Output of a DFT surrogate for real and hypothetical materials.

Task: estimate the ML-r2SCAN result for Ra₃(BO₃)P in P6₃/mmc, no. 194.
Answer: highest polar longitudinal frequency 1233 cm-1